Machine-learning estimates, not calculations

## orthorhombic HfO₂ [Pca2₁, no. 29], hafnium vacancy neighboring an arsenic dopant on an oxygen site (VHf–AsO)
estimated hybrid DFT (HSE06) results
binding energy Eb ((As(O)–V(Hf))′ formed from As(O)••• + V(Hf)′′′′, positive if bound): 5.04 eV